LiAg2Ge (P4/nmm) by ML-r2SCAN meta-GGA -> ν 0.345